Machine-learning estimates, not calculations

{"formula": "HfZrO4", "sg": "Pc", "case": "complex of a Cr_i interstitial and an extra, interstitial sodium atom, an ordered alloy", "xc": "ML-predicted HSE06", "remark": "shallow levels aren't counted", "(0/-1) level measured from the valence band maximum [eV]": 4.95}
{"formula": "4H-SiC", "case": "titanium on the silicon site next to interstitial sodium", "xc": "ML-predicted HSE06", "binding energy (positive if they attract) (Ti_Si(0) + Na_i(+1) → Ti_Si–Na_i(+1)) [eV]": 0.35}
{"formula": "α-Al2O3", "case": "complex of substitutional O on the Al sublattice and a H interstitial", "xc": "estimated HSE06", "binding energy (positive if they attract) (O_Al(-1) + H_i(+1) → O_Al–H_i(0)) [eV]": 2.25}
{"formula": "beta-Si3N4", "case": "Ge on Si's site next to Sr on Si's site", "xc": "surrogate HSE06", "remark": "shallow levels aren't counted", "charge transition level (0/-1) below the conduction band minimum [eV]": 4.12}
{"formula": "wurtzite GaN", "case": "O substituting N and migrating via a N vacancy in the 0 charge state", "xc": "ML-estimated r2SCAN", "hopping barrier for long-range diffusion [eV]": 4.19}
{"formula": "m-HfO2", "case": "beryllium interstitial beside nitrogen in place of one oxygen atom", "xc": "ML-predicted HSE06", "binding energy evaluated at the conduction band's bottom [eV]": -0.07}
{"formula": "InGaZnO4", "sg": "P2/m", "case": "Na atom occupying a Ga site beside substitutional Al on the Zn sublattice, an ordered alloy", "xc": "surrogate HSE06", "pair binding energy for a Fermi level at the valence band's top [eV]": 0.05}
{"formula": "zircon-type HfSiO4", "case": "Ge-on-Hf substitution directly beside C at a site normally held by O", "xc": "surrogate HSE06", "binding energy (positive if they attract) (between neutral defects) [eV]": 1.54}
{"formula": "fluorite CaF2", "case": "Be_i defect as a nearest neighbour of a single Na atom replacing Ca", "xc": "ML-predicted HSE06", "remark": "shallow levels aren't counted", "location of ε(+1/-1) above the valence band edge [eV]": 7.26}
{"formula": "monoclinic ZrO2", "case": "Ta atom occupying a Zr site beside Sb at a Zr site", "xc": "estimated HSE06", "binding energy (positive if they attract) (Fermi level at the host's own trapped hole's level) [eV]": -0.08}
{"formula": "alpha-quartz SiO2", "sg": "P3221", "case": "Mg-on-Si substitution with a single Li atom replacing Si as its nearest neighbour", "xc": "surrogate HSE06", "binding energy (positive if they attract) (Li_Si(-1) + Mg_Si(-2) → Li_Si–Mg_Si(-3)) [eV]": -0.21}
{"formula": "Si-I", "case": "Bi on the Si site paired with a Cl interstitial", "xc": "ML-estimated HSE06", "binding energy (Fermi level at the conduction band's bottom) [eV]": 0.58}